# Neural-network predictions for real and hypothetical materials (not calculations)

Calculations on Zn2GaCo3O8 (zinc gallium cobalt oxide) [C2/m, No. 12] with ML-r2SCAN+U yield a widest phonon gap of 4 cm-1.
With ML-r2SCAN, we obtain for LiAs [P21/c] a widest phonon gap of 7 cm-1.
Calculations on Rb4Hf2SbI13Br2 [C2/c, No. 15] with ML-r2SCAN+rVV10 yield a widest phonon gap of 20 cm-1.
Calculations on Na4Ru2OCl10 [I4/mmm, No. 139] with ML-r2SCAN+rVV10 yield a widest phonon gap of 428 cm-1.
With ML-r2SCAN+rVV10, we obtain for Cs2CeBr4F2 [C2/m] a widest phonon gap of 144 cm-1.
Calculations on Sr2GeScO6 [P2_1/c, No. 14] with ML-r2SCAN yield a widest phonon gap of 112 cm-1.
With ML-r2SCAN, we obtain for CsZnPO4 [Cmcm, No. 63] a widest phonon gap of 298 cm-1.
Calculations on RbHgCl3 [Pm-3m] with ML-r2SCAN+rVV10 yield a widest phonon gap of 43 cm-1.
With ML-r2SCAN, we obtain for Rb3Ta(O2)4 [I-42m, No. 121] a widest phonon gap of 293 cm-1.
Calculations on In2Ga12Sb6AsSe3 [P1] with ML-r2SCAN+rVV10 yield a widest phonon gap of 5 cm-1.
With ML-r2SCAN+rVV10, we obtain for RbMgCl3 (rubidium magnesium chloride) [P3_1, No. 144] a widest phonon gap of 18 cm-1.
Calculations on NaAgPuS3 [P21/m] with ML-r2SCAN yield a widest phonon gap of 15 cm-1.